These calculated values have been blurred a little, so none is exact

| Crystal | Space group | Case | Functional | Remark | Result |
|---|---|---|---|---|---|
| ordered Hf0.5Zr0.5O2 | Pc | scandium–tungsten defect pair (Sc_Hf–W_Hf), an ordered alloy | approximate DFT-HSE06 | - | charge-state transition level (-1/-2) referenced to the VBM 4.74 eV |
| A-La2O3 | - | silicon–vacancy defect pair (Si_La–Vac_La) | approximate DFT-HSE06 | the host may rearrange around Si_La–v_La(+1); Si_La–v_La can rearrange into a lower defect | charge-state transition level (+1/-2) referenced to the VBM 2.03 eV |
| rutile GeO2 | P4_2/mnm | aluminum–arsenic defect pair (Al_Ge–As_Ge) | approximate DFT-HSE06 | at or just beyond a band edge in HSE06 | charge-state transition level (0/-2) referenced to the VBM 4.33 eV |
| wurtzite GaN | P63mc | C on Ga's site next to Si on Ga's site | approximate DFT-HSE06 | - | charge-state transition level (+2/+1) referenced to the VBM 2.98 eV |